A fitted model's guesses for materials that may not exist

When Pt16CdSn7O48 [C2/m] is calculated with ML-r²SCAN+U, the D_calc is 9 g/cm^3. We ran ML-r²SCAN on tetragonal C1 Ge2 Mo2 Ta1 [#123] and found that its D_calc is 10 g/cm^3. We ran ML-r²SCAN+rVV10 on monoclinic Pt1 Sn1 Y2 [#11] and found that its D_calc is 8.3 g/cm^3. When tetragonal Ba1 Co7 Si7 Y3 [#129] is calculated with ML-r²SCAN, the D_calc is 5.8 g/cm^3. When TiSi2As4 [C2/m] is calculated with ML-r²SCAN, the D_calc is 4.5 g/cm^3. When orthorhombic Ag3 Dy2 Rb1 Te5 [#63] is calculated with ML-r²SCAN+rVV10, the D_calc is 7.0 g/cm^3. When orthorhombic Al5 Hf1 Si3 Sr4 [#47] is calculated with ML-r²SCAN, the D_calc is 3.9 g/cm^3. When Ta2Ni9Al [P4/mmm] is calculated with ML-r²SCAN+rVV10, the D_calc is 11 g/cm^3. We ran ML-r²SCAN+rVV10 on LiLaMg2(BF4)8 [P-1] and found that its D_calc is 2.9 g/cm^3. We ran ML-r²SCAN on monoclinic Au3 C6 Ni1 [#14] and found that its D_calc is 9 g/cm^3. When monoclinic Cu32 Mg3 Ni2 Y3 [#10] is calculated with ML-r²SCAN, the D_calc is 7.8 g/cm^3. We ran ML-r²SCAN on MgIr4Ga [P-6m2] and found that its D_calc is 15 g/cm^3.